# Output of a DFT surrogate for real and hypothetical materials (not first-principles results)

ML-r2SCAN+rVV10 predicts that a (011̄)-oriented K₃Rb₄P₉Se₂ surface (P1̄) (from the bulk band edges) has an ionization potential of 3.41 eV.
ML-r2SCAN+rVV10 gives the (001) surface of Ge4Se3S (P-1) (from the bulk band edges) an ionization potential of 4.93 eV.
ML-HSE06 predicts that a (100)-oriented Sr₂ZnAsSb surface (Cmc2₁) (from the bulk band edges) has an ionization potential of 3.60 eV.
ML-HSE06 gives a (100)-oriented ammonium chloroplatinate surface (Fm3̄m) (from the bulk band edges) an ionization potential of 7.22 eV.
ML-r2SCAN gives a (101̄0)-oriented NaNbO₂ surface (P6₃/mmc) (from the bulk band edges) an ionization potential of 3.14 eV.
ML-HSE06 predicts that a (010)-oriented Rb₄P₂S₆·6H₂O surface (P2₁/c) (from the bulk band edges) has an ionization potential of 5.60 eV.
ML-r2SCAN gives a (010)-oriented Ba₂YAg₅S₆ surface (C2/m) (from the bulk band edges) an ionization potential of 4.64 eV.
ML-HSE06 predicts that a (100)-oriented K₃TiF₈ surface (Cmcm) (from the bulk band edges) has an ionization potential of 8.49 eV.